crystal & symmetry & system & theory & result \\
\hline
orthorhombic MnPtSi & Pnma & diffusion of interstitial Pt, path: the easiest & ML-r2SCAN on a learned potential's paths & migration barrier 0.8 eV \\
Ni(001) on Sc2Si2O7(110) (thortveitite structure) & - & - & ML-r2SCAN+rVV10 with HSE06 band edges & electron barrier 2.0 eV \\